crystal & space group & system & method & remark & result \\
\hline
SrZrO3/PbTiO3 heterostructure (substrate: KTa0.25Nb0.75O3(001)) & - & - & an ML model of a dielectric-dependent hybrid with spin–orbit coupling & this method failed a lab check & band offset CBM(PbTiO3) − CBM(SrZrO3) -1.93 eV \\
NaMnVO4 (sodium manganese vanadium oxide) & Pnma & - & ML-r2SCAN+U, with HSE06's ε∞ & - & static relative permittivity 11.5 \\
amorphous Zr43Al33Si24 oxynitride with 50% N & - & - & ML-r2SCAN+rVV10 & a learned potential made the glass & E 158 GPa \\
V49Si15 (vanadium silicide) & P1 & - & ML-r²SCAN & - & shear modulus of elasticity 92 GPa \\
β-Ga0.5Al1.5O3/β-AlGaSe3 heterostructure (substrate: β-Al0.25Ga1.75O3(010)) & - & - & an ML model of a dielectric-dependent hybrid with spin–orbit coupling & this method failed a lab check & band offset VBM(β-Al1.5Ga0.5O3) − VBM(β-AlGaSe3) -0.49 eV \\
SnP3 on c-BN(001) & - & - & ML-r2SCAN with HSE06 band edges & this method failed a lab check & electron injection barrier 3.00 eV \\
B2Si3O9 & P6_3/m & (0001) slab & ML-r²SCAN & - & IP 7.59 eV \\
La0.5Y0.5ScO3/BiAl0.25Sc0.75O3 on KNbO3(001) & - & - & an ML model of a dielectric-dependent hybrid with spin–orbit coupling & this method failed a lab check & band offset VBM(La0.5Y0.5ScO3) − VBM(BiAl0.25Sc0.75O3) -0.96 eV \\
intermetallic Co3Sn4 & P2_1 & (001) slab & ML-r²SCAN & - & electron work function 4.35 eV \\
BaMgPdO3 (barium magnesium palladium oxide) & C2/m & - & ML-r²SCAN & - & static relative permittivity 14.1 \\
In0.9375Ga0.0625As/In0.8125Al0.1875P on InP(001) & - & - & ML-HSE06 with spin–orbit coupling & this method failed a lab check & band offset CBM(In0.8125Al0.1875P) − CBM(In0.9375Ga0.0625As) 0.72 eV \\
Sr3Y2O6 (strontium yttrium oxide) & I4/mmm & oxygen self-interstitial & an ML model of the study of a defect (r2SCAN, against HSE06's band edges) & further charges may be stable & formation energy of the defect with the Fermi level at mid-gap, under growth conditions that favour it -0.49 eV \\